Output of a DFT surrogate for possibly hypothetical materials (not simulated directly)

| compound | symmetry | method | remark | result |
|---|---|---|---|---|
| tetragonal V-Fe-Cu compound V4FeCu5 | P4/mmm | ML-r²SCAN | - | modulus of rigidity (G) 64 GPa |
| monoclinic AsMnSe2I | C2/m | ML-r2SCAN+rVV10 and PBEsol+U | - | electronic dielectric constant 10.8 |
| amorphous Al-Si-Zr-B-O-N (cation ratio Al:Si:Zr:B = 37:37:15:11, N/(N+O) = 0.48) | - | ML-r2SCAN with HSE06's shift | a learned potential made the glass; this method failed a lab check | estimated Tauc gap 3.88 eV |
| amorphous Cu54Al46 oxynitride with 80% N | - | ML-r2SCAN+rVV10 | a learned potential made the glass | mass per unit volume 4.38 g/cm^3 |
| amorphous Co82Cl18 oxide | - | ML-r2SCAN with HSE06's shift | a learned potential made the glass; this method failed a lab check | estimated Tauc gap 3.66 eV |
| amorphous Ga–Sb (39 at.% Ga and 61 at.% Sb) | - | ML-r2SCAN+rVV10 | a learned potential made the glass | Young's modulus 46.7 GPa |
| CsPuSe2 | R-3m | ML-r2SCAN+rVV10 | - | hole effective mass mp* 1.06 mₑ |
| Ta4Fe3Te12S | Pmn21 | ML-r²SCAN | - | plasma frequency 0.99 eV |
| hexagonal Co25Sc3Y2Sr12Ba8 | P-6 | ML-r²SCAN | - | estimated Eg 0.00 eV |
| tetragonal HfMnAs (hafnium manganese arsenide) | I4/mmm | ML-r²SCAN | - | estimated Eg 0.00 eV |
| triclinic Ga6Li6Te5Se7(10-4) slab | P1 | ML-r2SCAN+rVV10 | - | surface energy 0.51 J/m^2 |
| tetragonal Au-Ga compound Au5Ga4(100) slab | I4/m | ML-r²SCAN | - | workfunction 4.49 eV |
| Hf6GaSn2 | P-62m | ML-r²SCAN | - | modulus of rigidity (G) 68 GPa |
| orthorhombic Sr2MnHfS5 (strontium manganese hafnium sulfide) | Cmc21 | ML-r2SCAN+rVV10 | - | κL (avg., isotopically pure, 300 K, r2SCAN-BTE) 1.58 W m⁻¹ K⁻¹ |
| monoclinic P3H12NO12 | C2/m | ML-r2SCAN+rVV10 | - | electron effective mass m* 0.58 mₑ |
| orthorhombic RbNiPuS3 (rubidium nickel plutonium sulfide) | Cmcm | ML-r²SCAN | - | κL (avg., isotopically pure, 300 K, r2SCAN-BTE) 1.92 W m⁻¹ K⁻¹ |